Estimated by a model fitted to DFT

With estimated r2SCAN+rVV10, we obtain for cubic SrS(100) deposited on cation-ordered rock-salt Li₃NbO₄(100) a work of separation of 0.48 J/m2. Calculations on CaCu5-type ThIr₅(0001) deposited on cubic Ir(100) with estimated r2SCAN+rVV10 yield a work of separation of 5.75 J/m2. Calculations on zinc-blende ZnTe(110) deposited on orthorhombic Ba₂ZnBi₂(010) with estimated r2SCAN+rVV10 yield a work of separation of 0.45 J/m2. Calculations on P4/mmm FePd(101) on P-3c1 Mg4Ta2O9(0001) with estimated r2SCAN+rVV10 (remark: this method failed a lab check: work of separation) yield a work of separation of 0.96 J/m2. Calculations on hexagonal Zr₅Al₃C(101̄0) deposited on tetragonal HfH₂(101) with estimated r2SCAN+rVV10 yield a work of separation of 2.5 J/m2. Calculations on cubic MgSe₂(110) deposited on orthorhombic BaAu₂P₄(001) with estimated r2SCAN+rVV10 yield a work of separation of 1 J/m2. With estimated r2SCAN+rVV10, we obtain for Fm-3m VH2(110) on Ia-3 Dy2O3(110) (remark: this method failed a lab check: work of separation) a work of separation of 1.68 J/m2. Calculations on hexagonal Mg(101̄0) deposited on hexagonal WC(101̄1) with estimated r2SCAN+rVV10 yield a work of separation of 2.57 J/m2. Calculations on hexagonal BaAgP(0001) deposited on cubic GaSb(111)A with estimated r2SCAN+rVV10 yield a work of separation of 1.03 J/m2. With estimated r2SCAN+rVV10, we obtain for cubic Fe(100) deposited on orthorhombic OsP₂(010) (remark: this method failed a lab check: work of separation) a work of separation of 3.71 J/m2. Calculations on body-centered tetragonal In(110) deposited on tetragonal AgTcO₄(101) with estimated r2SCAN+rVV10 (remark: this method failed a lab check: work of separation) yield a work of separation of 0.85 J/m2. Calculations on Pmmn Cu3Al(001) on I4/mmm Sm2O2Te(102) with estimated r2SCAN+rVV10 (remark: this method failed a lab check: work of separation) yield a work of separation of 1.23 J/m2. Calculations on Cmcm CaTi2O4(001) on P-31c Ti6O(0001) with estimated r2SCAN+rVV10 yield a work of separation of 3.03 J/m2. Calculations on hexagonal LiO(112̄0) deposited on trigonal Si₃N₄(101̄0) with estimated r2SCAN+rVV10 yield a work of separation of 2.92 J/m2. Calculations on AlB2-type YSi₂(101̄1) deposited on monoclinic Co₂Al₉(011) with estimated r2SCAN+rVV10 yield a work of separation of 1.93 J/m2. Calculations on hexagonal Ti(101̄0) deposited on hexagonal Sm(0001) with estimated r2SCAN+rVV10 yield a work of separation of 2.9 J/m2. Calculations on hexagonal Co(0001) deposited on cubic KCl(100) with estimated r2SCAN+rVV10 (remark: this method failed a lab check: work of separation) yield a work of separation of 0.43 J/m2. With estimated r2SCAN+rVV10, we obtain for tetragonal NbPd₃(112) deposited on cubic ZnS(110) (remark: this method failed a lab check: work of separation) a work of separation of 1.75 J/m2. With estimated r2SCAN+rVV10, we obtain for tetragonal AgAlSe₂(110) deposited on monoclinic Y₂Si₂O₇(010) a work of separation of 0.95 J/m2. Calculations on orthorhombic RuB₂(001) deposited on orthorhombic PtGe(001) with estimated r2SCAN+rVV10 yield a work of separation of 2.91 J/m2. Calculations on cubic TmAu(111) deposited on trigonal Co₂AlSi₂(0001) with estimated r2SCAN+rVV10 yield a work of separation of 2.87 J/m2. With estimated r2SCAN+rVV10, we obtain for bcc Ra(110) deposited on orthorhombic NbB(001) a work of separation of 1.56 J/m2. With estimated r2SCAN+rVV10, we obtain for cubic FeRh(100) deposited on cubic CdTe(100) (remark: this method failed a lab check: work of separation) a work of separation of 1.95 J/m2. Calculations on tetragonal ZnSnP₂(110) deposited on tetragonal PbTiO₃(210) with estimated r2SCAN+rVV10 yield a work of separation of 1.13 J/m2.